cubic ZnS(110)/Zr₃N₄(101); ML-r2SCAN+rVV10; interface dipole: 1.4 eV
Mn₃Ga₃Ba₈ (Immm); ML-r2SCAN; lowest plasmon: 8 eV